Surrogate-model predictions for materials that may not exist (not first-principles results):

ML-r2SCAN run on triclinic potassium technetium silver oxide (KTc₄Ag₃O₁₆) (space group P1̄, no. 2) (remark: without LO-TO splitting) finished: highest Γ-point phonon frequency = 968 cm^-1
ML-r2SCAN run on InZr3F15 (space group R-3c) (remark: without LO-TO splitting) finished: highest Γ-point phonon frequency = 639 cm^-1
ML-r²SCAN+rVV10 run on rhombohedral barium chromium telluride (BaCr₄Te₈) (space group R3̄m, no. 166) (remark: without LO-TO splitting) finished: highest Γ-point phonon frequency = 226 cm^-1
ML-r2SCAN run on tetragonal intermetallic Sr₅Au₂In (space group I4/mcm, no. 140) (remark: without LO-TO splitting) finished: highest Γ-point phonon frequency = 142 cm^-1
ML-r2SCAN run on orthorhombic zinc aluminum fluoride (ZnAlF₅) (space group Immm, no. 71) (remark: without LO-TO splitting) finished: highest Γ-point phonon frequency = 701 cm^-1
ML-r2SCAN run on triclinic YAsP₂ (space group P1̄, no. 2) (remark: without LO-TO splitting) finished: highest Γ-point phonon frequency = 432 cm^-1
ML-r2SCAN run on orthorhombic magnesium tantalum oxide (MgTa₂O₅) (space group Pca2₁, no. 29) (remark: without LO-TO splitting) finished: highest Γ-point phonon frequency = 809 cm^-1
ML-r²SCAN+rVV10 run on rhombohedral strontium vanadium phosphide (SrV₄P₈) (space group R3̄m, no. 166) (remark: without LO-TO splitting) finished: highest Γ-point phonon frequency = 457 cm^-1